Neural-network predictions (not simulated directly).

PdNi₂Li (space group Fm-3m) | ML-r²SCAN | sunlight absorbed by an opaque piece 30.3 %
Rh₃Pt₉Pd₈Mg₁₆ (space group I2₁2₁2₁) | ML-r²SCAN | sunlight absorbed by an opaque piece 33.3 %
CaAu3S3 (space group P42/mcm) | ML-r²SCAN | sunlight absorbed by an opaque piece 69.0 %
Sc₂ZrGeSb₂As₂ (space group P-4m2) | ML-r²SCAN | sunlight absorbed by an opaque piece 47.5 %
Zr2HfAuO (space group P4/mmm) | ML-r²SCAN | sunlight absorbed by an opaque piece 42.7 %
Zr2Pt5Zn5 (space group Pmmm) | ML-r²SCAN | sunlight absorbed by an opaque piece 38.0 %
Y7Sb (space group Fm-3m) | ML-r²SCAN | sunlight absorbed by an opaque piece 40.4 %
GaNi₂Sr₅ (space group I4/mcm) | ML-r²SCAN | sunlight absorbed by an opaque piece 43.6 %
BaMg4Ag4 (space group P42/nmc) | ML-r²SCAN | sunlight absorbed by an opaque piece 22.9 %
Al₅Co₆Ta (space group Cmmm) | ML-r²SCAN | sunlight absorbed by an opaque piece 49.8 %
IrRuNb₁₄ (space group Cmmm) | ML-r²SCAN | sunlight absorbed by an opaque piece 30.7 %
Sn₄NbTi (space group I4/mcm) | ML-r²SCAN | sunlight absorbed by an opaque piece 44.1 %
Ti14WAl (space group P4/mmm) | ML-r²SCAN | sunlight absorbed by an opaque piece 39.6 %
Rh₂PdZr (space group Cmcm) | ML-r²SCAN | sunlight absorbed by an opaque piece 41.1 %
Ba₄Zn₇In₂Ge₆Au (space group P-4m2) | ML-r²SCAN | sunlight absorbed by an opaque piece 44.1 %
Ir₂Ca₂Ge (space group C2/c) | ML-r²SCAN | sunlight absorbed by an opaque piece 52.3 %